Machine-learning estimates, not calculations

crystal & method & work of separation [J/m²] \\
\hline
P63mc MoN(10-10) on P-6m2 WN(10-10) & surrogate r2SCAN+rVV10 & 3.1 \\